Predictions of a model fitted to DFT (not first-principles results)

ML-r2SCAN+U+rVV10 gives Mn3Na2Br8 (space group C2/m) a me* of 2.0 m_0. ML-RPBE predicts that the (111) surface of Fe4Pt14Rh3Au2 (space group Fm-3m) has a ΔE_OH* (RPBE) of 0.5 eV. ML-r2SCAN+rVV10 with HSE06 band edges predicts that Fm-3m SrF2(110) on Pnma SrCaGe(001) has a ΔEv (film relative to the substrate) of -7.0 eV. ML-r2SCAN+rVV10 with HSE06 band edges gives cubic Li2S(111) on a tetragonal BaAl2Te4(100) substrate a ΔEv (film relative to the substrate) of 0.4 eV.